ML estimates for possibly hypothetical materials

Crystal & Space group & Case & Functional & Dissolution energy from the elemental solute [eV] \\
\hline
V & Pm-3n, #223 & dilute solid solution of cobalt & ML-DFT-r2SCAN & -0.45 \\
Sn & I4$_{1}$/amd, #141 & dilute solid solution of sulfur & ML-DFT-r2SCAN & 0.02 \\